Calculated results with some random noise added

compound; space group; case; theory; remark; result
Si-I; -; Sn-on-Si substitution with the H_i defect as its nearest neighbour; approximate HSE06; -; defect-pair binding energy for Sn_Si(0) + H_i(-1) → Sn_Si–H_i(-1) 0.05 eV
zinc-blende InP; -; P on In's site next to P on In's site; approximate HSE06; -; pair binding energy for a Fermi level at the conduction band's bottom 0.84 eV
low quartz (SiO2); -; V_O defect immediately neighbouring one P atom in place of a host Si atom; approximate HSE06; -; charge-conserving binding energy for P_Si(-1) + v_O(0) → P_Si–v_O(-1) 0.73 eV
β-Ga2O3; -; nearest-neighbour configuration of Be at a site normally held by Ga and the C_O substitutional defect; approximate HSE06; -; energy lowering upon pairing, Be_Ga(-1) + C_O(-1) → Be_Ga–C_O(-2) -1.94 eV
cassiterite (SnO2); -; first-neighbour pair formed by Sb on the Sn sublattice and the N-on-O substitution; approximate HSE06; "N_O–Sb_Sn(+6) may not be converged; the host may rearrange around N_O–Sb_Sn(+6); N_O(+5) can rearrange into a lower defect; N_O(+5) may not be converged; the host may rearrange around N_O(+5)"; binding energy for E_F pinned at the valence band's top -0.57 eV
α-Al2O3; -; Ca occupying one Al site with the Cl-on-O substitution as its nearest neighbour; approximate HSE06; -; binding energy (positive if they attract) (Ca_Al(+1) + Cl_O(+1) → Ca_Al–Cl_O(+2)) 0.34 eV
hexagonal GeO2; -; N on O's site next to N on O's site; approximate HSE06; the host may rearrange around N_O–N_O(+2); energy lowering upon pairing, N_O(+1) + N_O(+1) → N_O–N_O(+2) 2.99 eV
2H-WSe2; P63/mmc; tantalum substituting for tungsten beside an oxygen atom occupying a selenium site; approximate HSE06; -; neutral-state association energy 0.04 eV
germanium; -; 1NN complex of an interstitial Li atom with C occupying one Ge site; approximate HSE06; -; binding energy when E_F lies at the valence band's top 0.13 eV
3C-SiC; -; first-neighbour pair formed by a vacancy on the C sublattice and the V_Si defect; approximate HSE06; v_Si can rearrange into a lower defect; binding energy of the +1 complex 3.59 eV
wurtzite AlN; -; B on Al's site next to Ga on Al's site; approximate HSE06; -; binding energy (positive if they attract) (between neutral defects) 0.31 eV
bixbyite In2O3; -; Zn on In's site next to a vacancy of In; approximate HSE06; "the host may rearrange around Zn_In–v_In(+1); the host may rearrange around v_In(+1)"; complex binding energy for total charge +1 1.2 eV